Calculated results with some random noise added

According to approximate r2SCAN, vacancy-assisted diffusion of substitutional Al on Ti sites in C54 TiSi$_{2}$ has a migration energy in the (0 0 1) plane of 3.43 eV. According to approximate r2SCAN, vacancy-assisted diffusion of substitutional Se on S sites in bulk 2H-WS$_{2}$ (q=0) (remark: At the highest saddle the closed shell isn't the lowest electronic state; If the spin changes on the way, to 2 unpaired electrons, the barrier in r2SCAN could be as low as 3.18 eV; If the spin changes on the way, to 2 unpaired electrons, the barrier in HSE06 could be as low as 3.23 eV) has a migration energy in the (0 0 1) plane of 3.01 eV. According to approximate r2SCAN, vacancy-assisted diffusion of substitutional Mn on Ta sites in WC-type TaN has a migration energy in the (0 0 1) plane of 2.75 eV. At the approximate r2SCAN level, In diffusing interstitially in α-quartz GeO$_{2}$ (q=+3) shows a barrier to migration in the [0 0 1] direction of 0.37 eV. At the approximate r2SCAN level, Ti diffusing interstitially in β-Ga$_{2}$O$_{3}$ (q=+2) (remark: In r2SCAN a form with the displaced host atom further from the guest, or the host further rearranged, lies up to 0.2 eV below the lowest compact form; In r2SCAN, at the highest saddle, a mostly filled level lies 0.21 eV above the host's conduction edge, so with that method's gap the defect may not hold this charge there; The program warned of excitonic_instability at the lowest form or on the highest hop, so an electronic state may not be the lowest; At the highest saddle the closed shell isn't the lowest electronic state) shows a barrier to migration in the [0 0 1] direction of 1.44 eV. According to approximate r2SCAN, Ga diffusing interstitially in corundum Al$_{2}$O$_{3}$ (q=+3) has a migration barrier for 3D diffusion of 2.84 eV. At the approximate r2SCAN level, vacancy-assisted diffusion of substitutional Ge on Ti sites in rutile TiO$_{2}$ (q=-4) shows a barrier to migration in the [0 0 1] direction of 2.21 eV. At the approximate HSE06 level, Na migration by the interstitial mechanism in SiC (space group P63mc) (4H, charge +1) shows a migration energy in the (0 0 1) plane of 2.74 eV. According to approximate r2SCAN, vacancy-assisted diffusion of substitutional F on O sites in tetragonal ZrO$_{2}$ (q=+1) (remark: At the highest saddle the closed shell isn't the lowest electronic state) has a migration energy in the (0 0 1) plane of 1.22 eV. At the approximate r2SCAN level, W diffusing interstitially in zinc-blende ZnSe (q=+3, unpaired electrons: 3) shows a migration barrier for 3D diffusion of 1.3 eV. At the approximate r2SCAN level, Zr diffusing interstitially in rock-salt MgO (q=+2, unpaired electrons: 2) (remark: In r2SCAN a form with the displaced host atom further from the guest, or the host further rearranged, lies up to 0.6 eV below the lowest compact form; If the spin changes on the way, to 0 unpaired electrons, the barrier in r2SCAN could be as low as 0.55 eV; If the spin changes on the way, to 0 unpaired electrons, the barrier in HSE06 could be as low as 0.45 eV) shows a migration barrier for 3D diffusion of 1.44 eV. At the approximate r2SCAN level, Ta diffusing interstitially in zinc-blende GaAs (q=+2, unpaired electrons: 3) (remark: If the spin changes on the way, to 1 unpaired electrons, the barrier in r2SCAN could be as low as 1.73 eV) shows a migration barrier for 3D diffusion of 1.51 eV. According to approximate HSE06, Zn diffusing interstitially in bixbyite Sc$_{2}$O$_{3}$ (q=0) has a migration barrier for 3D diffusion of 0.92 eV. At the approximate r2SCAN level, B migration by the interstitial mechanism in In2O3 (space group Ia-3) (bixbyite, charge +3) shows a migration barrier for 3D diffusion of 1.42 eV. At the approximate r2SCAN level, Li migration by the interstitial mechanism in SrTiO3 (space group I4/mcm) (tetragonal, charge +1) shows a migration barrier for 3D diffusion of 0.14 eV. At the approximate HSE06 level, B diffusing interstitially in orthorhombic Si$_{2}$N$_{2}$O (q=+3) shows a barrier to migration in the [0 0 1] direction of 1.53 eV.